# Machine-learning estimates for known or invented materials

When Ac$_{4}$Ca$_{3}$O$_{18}$Pb$_{2}$PdSc$_{2}$ in C2/m, No. 12 (at 300 K) is calculated with ML-r²SCAN, the κ$_{L}$ (isotopically pure) is 2.0 W/m·K. When Bi5S5Br3F2 in P-1 (at 300 K) is calculated with ML-r2SCAN+rVV10, the κ$_{L}$ (isotopically pure) is 0.8 W/m·K. We ran ML-r²SCAN on LaVN3 in P21/c (temperature: 300) and found that its isotropic average of the lattice thermal conductivity tensor at 300 K without isotopic disorder (phonon Boltzmann equation, r2SCAN meta-GGA) is 4 W/m·K. When Br$_{2}$I$_{2}$W in P6$_{1}$, No. 169 is calculated with ML-r2SCAN+rVV10, the isotropic average of the lattice thermal conductivity tensor at 300 K without isotopic disorder (phonon Boltzmann equation, r2SCAN meta-GGA) is 0.9 W/m·K. When CaHf$_{2}$IN$_{5}$Sr$_{3}$ in R$\bar{3}$m, No. 166 (at 300 K) is calculated with ML-r2SCAN+rVV10, the κ$_{L}$ (isotopically pure) is 5 W/m·K. When LaS$_{3}$Sc in R$\bar{3}$, No. 148 (temperature: 300) is calculated with ML-r²SCAN, the isotropic average of the lattice thermal conductivity tensor at 300 K without isotopic disorder (phonon Boltzmann equation, r2SCAN meta-GGA) is 2.5 W/m·K. When GaAlP2 in P-4m2 is calculated with ML-r2SCAN+rVV10, the isotropic average of the lattice thermal conductivity tensor at 300 K without isotopic disorder (phonon Boltzmann equation, r2SCAN meta-GGA) is 55 W/m·K. When GaLaO$_{6}$Te in P312, No. 149 (temperature: 300) is calculated with ML-r²SCAN, the isotropic average of the lattice thermal conductivity tensor at 300 K without isotopic disorder (phonon Boltzmann equation, r2SCAN meta-GGA) is 7 W/m·K. We ran ML-r2SCAN+rVV10 on HgAl2S4 in Pc and found that its isotropic average of the lattice thermal conductivity tensor at 300 K without isotopic disorder (phonon Boltzmann equation, r2SCAN meta-GGA) is 1.6 W/m·K. When Ca3Hf5Mg2N10 in Pnma (at 300 K) is calculated with ML-r²SCAN, the κ$_{L}$ (isotopically pure) is 7 W/m·K. We ran ML-r²SCAN on Hf2BAsO8 in C2 (temperature: 300) and found that its isotropic average of the lattice thermal conductivity tensor at 300 K without isotopic disorder (phonon Boltzmann equation, r2SCAN meta-GGA) is 9 W/m·K. We ran ML-r2SCAN+U on Li$_{2}$NiO$_{4}$Sn in P2/m, No. 10 (at 300 K) and found that its κ$_{L}$ (isotopically pure) is 5 W/m·K.